Machine-learning estimates, not calculations

According to ML-estimated hybrid DFT (HSE06), Al substituting for Zn paired with Ge substituting for Zn (Al(Zn)–Ge(Zn)) in B4 zinc oxide has a binding energy (positive if they attract) (Fermi level at the valence band's top) of -0.97 eV.
According to ML-predicted hybrid DFT (HSE06), a Pt substitutional paired with an interstitial Be atom (Pt(C)–Be(i)) in cubic diamond (carbon) has a binding energy (positive if they attract) (between neutral defects) of 3.27 eV.
At the estimated hybrid DFT (HSE06) level, an interstitial Mn atom paired with an interstitial Na atom (Mn(i)–Na(i)) in diamond cubic silicon shows a binding energy (positive if they attract) (Fermi level at the conduction band's bottom) of 0.35 eV.
According to ML-hybrid DFT (HSE06), Ba on Al's site next to interstitial H in wurtzite AlN [P63mc] has a binding energy (positive if they attract) (between neutral defects) of 4.41 eV.
According to ML-estimated hybrid DFT (HSE06), Te substituting for O paired with Zr substituting for Al (Te(O)–Zr(Al)) in corundum (aluminum oxide) (remark: shallow levels aren't counted) has a transition level above valence band (+3/+2) of 1.36 eV.
According to surrogate hybrid DFT (HSE06), La substituting for Zr paired with an interstitial Ni atom (La(Zr)–Ni(i)) in monoclinic zirconium dioxide has a binding energy (positive if they attract) (La_Zr(-1) + Ni_i(+1) → La_Zr–Ni_i(0)) of 0.47 eV.
According to ML-estimated hybrid DFT (HSE06), Al substituting for Mg paired with an interstitial Fe atom (Al(Mg)–Fe(i)) in B1 magnesium oxide has a binding energy (positive if they attract) (Al_Mg(+1) + Fe_i(+3) → Al_Mg–Fe_i(+4)) of -1.12 eV.
According to surrogate hybrid DFT (HSE06), Sb substituting for Zr paired with Ti substituting for Hf (Sb(Zr)–Ti(Hf)) in HZO [Pc, #7] (ordered arrangement of the alloy atoms) has a binding energy (positive if they attract) (Sb_Zr(+1) + Ti_Hf(+1) → Sb_Zr–Ti_Hf(+2)) of 0.05 eV.